Estimates, from a fitted model

# ML-estimated mean atomic volume [Å³]; ML-estimated enthalpy of formation from the elements [eV/atom]
CsB9H5Br5N = 17.82 -0.59
Ca0.16Ge0.84Se [Fm-3m] = 23.8 -0.52
Sr0.75Ca0.25H2S2O6 = 12.87 -1.75
GeH11C6N2Cl3 = 11.83 -0.22
Sr4GeBr4O4 = 22.2 -2.68
H5O6SeCl3 = 14.42 -0.55
potassium beryllium cadmium fluoride (K2Be3Cd2F12) = 13.67 -3.12
ordered Sr0.8Ca0.2N = 20.2 -0.75
Al4BH11AuIN2 = 13.47 -0.40
zinc tin hydride (Zn3Sn0.99H0.01) = 18.33 0.00
CoP3N3O2 = 13.03 -0.94
FeO4S4Br2 = 21.1 -0.88
K2H2PtC4N4O = 16.31 -0.33
Ce-In compound CeIn2 = 27.6 -0.57
Ba4Sm2B10H6O25 = 11.26 -2.70
ordered Ge1.5Sn0.5Ni5 = 12.10 -0.28
CeH4C6N2O7 = 11.31 -1.05
Mg3Zn4In2Sb2Te7 = 30.8 -0.58
Co2C7S2O7 [P212121] = 17.66 -0.66
NdSeBrO3 = 18.52 -2.21
Ta8Ru5O3 = 14.18 -0.95
potassium europium selenide (K2Eu2Se7) = 28.8 -1.33
PbSe0.9993I0.0007 = 28.7 -0.50
CsNdP4S2O10 = 17.29 -2.45
Si2NdV2C = 14.95 -0.65
BaNa0.2Li0.8F2.8O0.1 = 13.52 -3.73
Ba-Al compound BaAl = 34.4 -0.25
K3Te3Si2O13 = 14.07 -2.03
Ag2CdGeSe4 = 25.8 -0.35
Sr-Mg-Au compound Sr4MgAu = 39.3 -0.31
AgGaSr2Te4 [I-42m] = 30.9 -1.08
BPH8.97Ti0.03N3 = 9.83 -0.33